ML-r2SCAN gives cubic BaGdO6RbW(100) [F-43m] an ionization potential of 4.1 eV.
ML-r2SCAN+rVV10 gives trigonal CdO5Zn4(11-20) [P3m1] an ionization potential of 5.8 eV.
ML-r2SCAN gives cubic CoH6MgNa(331) [F-43m] an ionization potential of 4.9 eV.
ML-r2SCAN gives the (11-20) surface of Ba7Hf(BO3)6 [R-3] an ionization potential of 3.7 eV.